Machine-learning estimates, not calculations

As on Ge's site next to Y on Ge's site in rutile GeO2 (space group P42/mnm) was studied in estimated HSE06, where its pair binding energy (positive means attraction) for As_Ge^{•} + Y_Ge′ → (As_Ge–Y_Ge)^{×} equals 0.64 eV. Within estimated HSE06, the iron interstitial neighboring sulfur incorporated on the carbon sublattice in beta-SiC is found to have a pair binding energy (positive means attraction) for Fermi energy at mid-gap of -0.86 eV. The cobalt interstitial neighboring a substitutional bismuth atom in diamond cubic Si (space group Fd-3m) was studied in ML-estimated HSE06, where its pair binding energy (positive means attraction) for Fermi energy at the conduction band edge equals 0.24 eV. Within ML-HSE06, a substitutional yttrium atom neighboring a substitutional vanadium atom in diamond-cubic Ge is found to have a pair binding energy (positive means attraction) for Fermi energy at mid-gap of 0.76 eV. Within ML-HSE06, fluorine incorporated on the oxygen sublattice neighboring beryllium incorporated on the indium sublattice in bixbyite In2O3 (space group Ia-3) is found to have a pair binding energy (positive means attraction) for Be_In^{×} + F_O^{•} → (Be_In–F_O)^{•} of 0.5 eV. Copper incorporated on the tungsten sublattice neighboring beryllium incorporated on the tungsten sublattice in 2H-WS2 (space group P63/mmc) was studied in ML-estimated HSE06, where its pair binding energy (positive means attraction) for Be_W′ + Cu_W′ → (Be_W–Cu_W)′′ equals 0.46 eV. Within ML-predicted HSE06, hafnium incorporated on the titanium sublattice neighboring arsenic incorporated on the oxygen sublattice in anatase (TiO2) is found to have a pair binding energy (positive means attraction) for As_O^{•••••} + Hf_Ti^{×} → (As_O–Hf_Ti)^{•••••} of -0.01 eV. Within ML-predicted HSE06, the manganese interstitial neighboring nitrogen incorporated on the oxygen sublattice in theta-Al2O3 (space group C2/m) is found to have a pair binding energy (positive means attraction) for N_O^{×} + Mn_i^{••} → (N_O–Mn_i)^{••} of 1.81 eV. A tin monovacancy neighboring lutetium incorporated on the tin sublattice in rutile SnO2 was studied in surrogate HSE06, where its pair binding energy (positive means attraction) for Lu_Sn^{×} + V_Sn^{×} → (Lu_Sn–V_Sn)^{×} equals 1.97 eV. Lutetium incorporated on the hafnium sublattice neighboring a hafnium antisite on the oxygen site in HfO2 (space group Pca21) was studied in surrogate HSE06, where its pair binding energy (positive means attraction) for Fermi energy at the conduction band edge equals -0.04 eV. Tantalum incorporated on the indium sublattice neighboring oxygen incorporated on the arsenic sublattice in CuAu-I ordered InGaAs2 (space group P-4m2) (an ordered alloy) was studied in estimated HSE06, where its pair binding energy (positive means attraction) for neutral pair from neutral constituents equals 0.48 eV. Within ML-estimated HSE06, a substitutional strontium atom neighboring a substitutional lanthanum atom in cubic diamond (C) is found to have a pair binding energy (positive means attraction) for Fermi energy at the conduction band edge of 1.03 eV. B on Zr's site next to interstitial Cr in HfZrO4 (space group Pc) (an ordered alloy) was studied in ML-estimated HSE06, where its pair binding energy (positive means attraction) for B_Zr′ + Cr_i^{×} → (B_Zr–Cr_i)′ equals 1.43 eV. The copper interstitial neighboring lanthanum incorporated on the gallium sublattice in hexagonal GaN was studied in surrogate HSE06, where its pair binding energy (positive means attraction) for neutral pair from neutral constituents equals 0.33 eV. The lithium interstitial neighboring tin incorporated on the gallium sublattice in zinc-blende GaSb (space group F-43m) was studied in estimated HSE06, where its pair binding energy (positive means attraction) for Sn_Ga^{•} + Li_i^{•} + 2 e⁻ → (Sn_Ga–Li_i)^{×} equals 0 eV. Within surrogate HSE06, the sodium interstitial neighboring sodium incorporated on the zinc sublattice in wurtzite ZnO (space group P63mc) is found to have a pair binding energy (positive means attraction) for neutral pair from neutral constituents of 3.27 eV. Tungsten incorporated on the molybdenum sublattice neighboring tungsten incorporated on the molybdenum sublattice in 2H-MoS2 was studied in ML-predicted HSE06, where its pair binding energy (positive means attraction) for neutral pair from neutral constituents equals -0.17 eV. A nitrogen monovacancy neighboring manganese incorporated on the silicon sublattice in β-Si3N4 was studied in ML-HSE06, where its pair binding energy (positive means attraction) for neutral pair from neutral constituents equals 3.21 eV. The chlorine interstitial neighboring boron incorporated on the gallium sublattice in beta-Ga2O3 (space group C2/m) was studied in estimated HSE06, where its pair binding energy (positive means attraction) for B_Ga^{•} + Cl_i^{•} → (B_Ga–Cl_i)^{••} equals 0.75 eV. Within ML-HSE06, the vanadium interstitial neighboring the chromium interstitial in wurtzite AlN is found to have a pair binding energy (positive means attraction) for Cr_i^{×} + vanadium_i^{•} → (Cr_i–vanadium_i)^{•} of 1.32 eV. Within surrogate HSE06, titanium incorporated on the boron sublattice neighboring phosphorus incorporated on the boron sublattice in c-BN is found to have a pair binding energy (positive means attraction) for neutral pair from neutral constituents of 1.28 eV. The iron interstitial neighboring cadmium incorporated on the lanthanum sublattice in hexagonal La2O3 (space group P-3m1) was studied in surrogate HSE06, where its pair binding energy (positive means attraction) for Cd_La′ + Fe_i^{••} → (Cd_La–Fe_i)^{•} equals 1.02 eV. Interstitial Cl next to interstitial Cr in cubic Sc2O3 (space group Ia-3) was studied in ML-HSE06, where its pair binding energy (positive means attraction) for Cl_i^{•} + Cr_i^{•••} → (Cl_i–Cr_i)^{••••} equals -0.51 eV. S on O's site next to Y on Mg's site in MgO (space group Fm-3m) was studied in estimated HSE06, where its pair binding energy (positive means attraction) for neutral pair from neutral constituents equals 0.17 eV.